These calculated values have been blurred a little, so none is exact

Crystal, Symmetry, System, Method, Remark, Result
3C-GaP, -, substitutional Mg on the Ga site with substitutional Cd on the Ga site as its nearest neighbour, approximate HSE06, -, 0/-1 level relative to the VBM -0.2 eV
bixbyite Y2O3, -, "complex of F on the O site and an extra, interstitial O atom", approximate HSE06, the host may rearrange around F_O–O_i(+1); F_O–O_i(-1) has rearranged away from the named sites, transition level above valence band (+1/-1) 1 eV
β-Ga2O3, C2/m, N replacing an O atom paired with S on the O site, approximate HSE06, -, +1/-1 thermodynamic level (from VBM) 3.13 eV
"crystalline InGaZnO4, with Ga and Zn ordered in rows", -, Sn occupying one In site adjacent to a vacancy left by a missing Ga atom, approximate HSE06, Sn_In–v_Ga(+3) can rearrange into a lower defect; the host may rearrange around Sn_In–v_Ga(+3); Sn_In–v_Ga(+2) can rearrange into a lower defect; the host may rearrange around Sn_In–v_Ga(+2), transition level above valence band (+3/+2) 0.17 eV
A-type La2O3, -, substitutional Ge on the La site immediately neighbouring Ge substituting for La, approximate HSE06, some electrons of Ge_La–Ge_La(-4) may be the host's own; Ge_La–Ge_La(-4) may not be converged; the host may rearrange around Ge_La–Ge_La(-4), "-2/-4 level, VBM-referenced 4.06 eV"
antiferrodistortive SrTiO3, -, Na_Sr-Na_Sr complex, approximate HSE06, "sensitive to the host's soft mode; the perfect host can distort, which the reference lacks; the host may rearrange around Na_Sr–Na_Sr(0)", transition level above valence band (0/-2) 0.37 eV
zircon (ZrSiO4), -, La on Zr's site next to a vacancy of O, approximate HSE06, -, +2/+1 level relative to the VBM -0.02 eV
HfZrO4, Pc, "La_Zr-Ta_Hf complex, an ordered alloy", approximate HSE06, -, transition level above valence band (0/-1) 4.34 eV
o-HfO2, Pca21, substitutional Y on the Hf site directly beside one F atom in place of a host O atom, approximate HSE06, -, ε(+1/0) − E_V 0.3 eV
wurtzite GaN, P63mc, F_N-Mn_Ga complex, approximate HSE06, -, +2/+1 charge-state transition energy above the VBM 0.8 eV
diamond, -, Be-on-C substitution with one Mg atom in place of a host C atom as its nearest neighbour, approximate HSE06, -, thermodynamic charge transition level (+1/0) from the valence band 0.52 eV
C-type Sc2O3, -, first-neighbour pair formed by a single H interstitial and one Mg atom in place of a host Sc atom, approximate HSE06, -, transition level above valence band (+1/0) 0.45 eV
zinc-blende InP, -, Mg on In's site next to a vacancy of P, approximate HSE06, at or just beyond a band edge in HSE06, ε(0/-1) − E_V 1.81 eV
cubic BN, -, nearest-neighbor pair of a B vacancy and Mg at a B site, approximate HSE06, Mg_B–v_B can rearrange into a lower defect, transition level above valence band (-1/-2) 2.38 eV
wurtzite AlN, -, nearest-neighbour pair of substitutional Si on the Al site and the Si_Al substitutional defect, approximate HSE06, at or just beyond a band edge in HSE06, "0/-2 level, VBM-referenced 5.77 eV"
theta-Al2O3, -, nearest-neighbor pair of an O vacancy and a Hf_Al substitution, approximate HSE06, -, transition level above valence band (0/-1) 5.55 eV